Approximate values: calculated results with some random noise added.

Our approximate r2SCAN with HSE06 band edges estimate of the hole barrier for crystalline W₃ZrC₄ on top of HfO₂, interfacial oxygen 2 nm⁻² (remark: a learned potential made the glass; doubtful) is about 2.76 eV.
For a Zr₂Cu/InAlAs₂(001) Schottky junction (remark: this method failed its lab check), approximate r2SCAN with HSE06 band edges gives the hole barrier as about 0.91 eV.
According to approximate r2SCAN with HSE06 band edges, the hole barrier for a WB/AlN(101̄0) Schottky junction (remark: this method failed its lab check) equals 3.2 eV.
[approximate r2SCAN with HSE06 band edges] The hole barrier for crystalline TaZrN₂ on top of Al₂O₃ (remark: a learned potential made the glass; doubtful) is about 3.2 eV.
At the approximate r2SCAN with HSE06 band edges level, the hole barrier for a GdSi/CdSe(0001̄) Schottky junction (remark: this method failed a lab check: a barrier's change between two contacts on one III–V crystal; this method failed a lab check: a barrier's change between two nitrides or other such compounds on Si or Ge; 4f levels left out) is 1.5 eV.
Q: What is the approximate r2SCAN with HSE06 band edges hole barrier for BeCu on β-Ga2O3(001) (remark: this method failed its lab check)? A: about 4.3 eV.
The hole barrier obtained with approximate r2SCAN+rVV10 with HSE06 band edges for I4/mmm TiAl3(001) on Cmcm Sr2Ta2O7(010) (remark: this method failed a lab check: a barrier's change between two metals on one substrate) is about 4.37 eV.
Note on the single-layer HfSe₂/NbSe₂ interface (remark: this method failed a lab check: a barrier's change between two contacts, against spectra): hole barrier with approximate r2SCAN+rVV10 with HSE06 band edges is 0.35 eV.
System: a RhTe/SiGe(110) Schottky junction (remark: this method failed its lab check); functional: approximate r2SCAN with HSE06 band edges; hole barrier: about 0.7 eV.
For a ZrC/N-terminated diamond(110) Schottky junction (remark: this method failed its lab check), the hole barrier expected from approximate r2SCAN with HSE06 band edges is 3.00 eV.
The approximate r2SCAN with HSE06 band edges data give the hole barrier for Lu on top of SiO₂ (remark: a learned potential made the glass; doubtful) as 5.73 eV.
Our approximate r2SCAN with hybrid band edges estimate of the hole barrier for Sm₀.₉Nb₀.₁O₁.₁₆N₀.₂₉ on GaN (remark: a learned potential made the glass; 4f levels left out) is -0.36 eV.
The approximate r2SCAN with HSE06 band edges data give the hole barrier for a VRh/diamond(110) Schottky junction (remark: this method failed its lab check) as 1.0 eV.
For monoclinic MoO₂(010)/hexagonal MoTe₂(0001) (remark: this method failed a lab check: a barrier's change between two metals on one substrate), the hole barrier expected from approximate r2SCAN+rVV10 with HSE06 band edges is about 0.73 eV.
For a Mo₂S₃/AlGaN₂(101̄0) Schottky junction (remark: this method failed its lab check), we find the approximate r2SCAN with HSE06 band edges hole barrier to be about 0.95 eV.
This section concerns a PtGa₂/c-BN(110) Schottky junction (remark: this method failed its lab check), whose hole barrier in approximate r2SCAN with HSE06 band edges is about 3.58 eV.
Method: approximate r2SCAN with HSE06 band edges; property: hole barrier; structure: a ZrGa₂/β-Ga₂O₃(2̄01) Schottky junction (remark: this method failed its lab check); value: about 4.5 eV.
